Estimates, from a fitted model

ML-estimated volume per atom [Å³]:
Ca4Ge5Fe6: 18.08
PdTl: 19.85
Cr<sub>2</sub>RhO<sub>2</sub>: 11.29
Sr<sub>2</sub>TmIr<sub>0.5</sub>Os<sub>0.5</sub>O<sub>6</sub>: 13.51
V<sub>2</sub>Zn<sub>4</sub>B<sub>6</sub>SeO<sub>17</sub>: 10.15
Ba<sub>3</sub>NiW<sub>2</sub>O<sub>9</sub>: 13.31
Zn<sub>3</sub>Na<sub>18</sub>B<sub>2</sub>P<sub>2</sub>O<sub>20</sub>: 12.74
KSn<sub>2</sub>I<sub>5</sub>: 38.8
Nd<sub>2</sub>As<sub>3</sub>H<sub>5</sub>O<sub>10</sub>: 12.32
orthorhombic BaReAs<sub>2</sub>O<sub>8</sub> (Pnma): 14.78
Ba<sub>6</sub>Rb<sub>2</sub>V<sub>2</sub>Ta<sub>2</sub>O<sub>17</sub>: 17.50
Sn4Tm3Pd4: 20.9
Sc<sub>6</sub>Au<sub>5</sub>Cl<sub>3</sub>O<sub>15</sub>: 14.52
NaEu<sub>2</sub>Si<sub>4</sub>O<sub>10</sub>F: 13.63
Gd<sub>3</sub>Ge<sub>4</sub>Pd<sub>4</sub>: 18.91
K<sub>2</sub>Li<sub>2</sub>SnS<sub>4</sub>: 24.6
YbO<sub>3</sub>: 11.81
RbInAs2H2O8: 13.65
GdCPt3: 15.49
P<sub>2</sub>C<sub>4</sub>S<sub>4</sub>Cl<sub>3</sub>O<sub>4</sub>: 20.7
SCd<sub>3</sub>: 22.2
Na2TiO3 (C2/c): 12.99
In<sub>4</sub>Co<sub>5</sub>: 15.58
Mg<sub>0.95</sub>Cr<sub>2</sub>Zn<sub>0.05</sub>O<sub>4</sub>: 10.31